Q: What does ML-HSE06 + SOC give for GaSb/In0.5Al0.5As on In0.6875Ga0.3125P(001) (remark: this method failed a lab check)?
A: The valence-band edge of GaSb above that of In0.5Al0.5As is 1.2 eV.

Q: What does ML-HSE06 + SOC give for the Al0.375Ga0.625Sb/In0.25Ga0.75Sb interface, (001) orientation, at the in-plane lattice constant of InAs (remark: this method failed a lab check)?
A: The valence-band edge of Al0.375Ga0.625Sb above that of In0.25Ga0.75Sb is -0.3 eV.

Q: What does ML-HSE06 + SOC give for the InAs/Al0.8125Ga0.1875As0.125Sb0.875 interface, (001) orientation, at the in-plane lattice constant of GaSb (remark: this method failed a lab check)?
A: The valence-band edge of InAs above that of Al0.8125Ga0.1875As0.125Sb0.875 is -0.2 eV.

Q: What does ML-HSE06 + SOC give for AlAs0.5P0.5/In0.1875Ga0.8125As0.625P0.375 on GaP(001) (remark: this method failed a lab check)?
A: The valence-band edge of AlAs0.5P0.5 above that of In0.1875Ga0.8125As0.625P0.375 is -0.8 eV.

Task: estimate the ML-HSE06 + SOC result for the GaAs0.4375P0.5625/Al0.8125Ga0.1875As interface, (110) orientation, at the in-plane lattice constant of GaAs (remark: this method failed a lab check).
Answer: valence-band edge of GaAs0.4375P0.5625 above that of Al0.8125Ga0.1875As 0.3 eV

Task: estimate the ML-HSE06 + SOC result for Ge0.9375Sn0.0625/Si0.8125Ge0.15625Sn0.03125 on Si0.75Ge0.25(001) (remark: this method failed a lab check).
Answer: valence-band edge of Ge0.9375Sn0.0625 above that of Si0.8125Ge0.15625Sn0.03125 0.9 eV

Task: estimate the ML-HSE06 + SOC result for the Hg0.1875Cd0.8125Se/InP interface, (001) orientation, at the in-plane lattice constant of ZnTe (remark: this method failed a lab check).
Answer: valence-band edge of Hg0.1875Cd0.8125Se above that of InP -0.3 eV

Task: estimate the ML-HSE06 + SOC result for GaAs0.25P0.75/In0.125Ga0.875P on InP(110) (remark: this method failed a lab check).
Answer: valence-band edge of GaAs0.25P0.75 above that of In0.125Ga0.875P 0.1 eV

Q: What does ML-HSE06 + SOC give for Al0.9375Ga0.0625As0.3125P0.6875/In0.6875Al0.3125As0.5P0.5 on AlAs0.25P0.75(001) (remark: this method failed a lab check)?
A: The valence-band edge of Al0.9375Ga0.0625As0.3125P0.6875 above that of In0.6875Al0.3125As0.5P0.5 is -0.7 eV.

Q: What does ML-HSE06 + SOC give for the AlAs0.8125P0.1875/Si0.25Ge0.75 interface, (110) orientation, at the in-plane lattice constant of Si0.0625Ge0.9375 (remark: this method failed a lab check)?
A: The valence-band edge of AlAs0.8125P0.1875 above that of Si0.25Ge0.75 is -1.1 eV.

Q: What does ML-HSE06 + SOC give for the CdS0.1875Se0.8125/Hg0.1875Cd0.8125Se interface, (110) orientation, at the in-plane lattice constant of ZnTe (remark: this method failed a lab check)?
A: The valence-band edge of CdS0.1875Se0.8125 above that of Hg0.1875Cd0.8125Se is -0.2 eV.

Q: What does ML-HSE06 + SOC give for the Al0.3125Ga0.6875As0.25Sb0.75/GaAs0.0625Sb0.9375 interface, (110) orientation, at the in-plane lattice constant of GaSb (remark: this method failed a lab check)?
A: The valence-band edge of Al0.3125Ga0.6875As0.25Sb0.75 above that of GaAs0.0625Sb0.9375 is -0.2 eV.

Q: What does ML-HSE06 + SOC give for the In0.1875Al0.375Ga0.4375As/In0.3125Al0.6875P interface, (001) orientation, at the in-plane lattice constant of InP (remark: this method failed a lab check)?
A: The valence-band edge of In0.1875Al0.375Ga0.4375As above that of In0.3125Al0.6875P is 0.4 eV.

Q: What does ML-HSE06 + SOC give for the AlAs0.125P0.875/In0.3125Al0.6875As0.1875P0.8125 interface, (001) orientation, at the in-plane lattice constant of GaAs (remark: this method failed a lab check)?
A: The valence-band edge of AlAs0.125P0.875 above that of In0.3125Al0.6875As0.1875P0.8125 is -0.1 eV.

Task: estimate the ML-HSE06 + SOC result for the In0.1875Al0.8125As/Al0.375Ga0.625As0.9375Sb0.0625 interface, (001) orientation, at the in-plane lattice constant of In0.375Al0.625As (remark: this method failed a lab check).
Answer: valence-band edge of In0.1875Al0.8125As above that of Al0.375Ga0.625As0.9375Sb0.0625 -0.4 eV

Q: What does ML-HSE06 + SOC give for the Zn0.5625Cd0.4375Se/HgS interface, (001) orientation, at the in-plane lattice constant of InP (remark: this method failed a lab check)?
A: The valence-band edge of Zn0.5625Cd0.4375Se above that of HgS is -0.1 eV.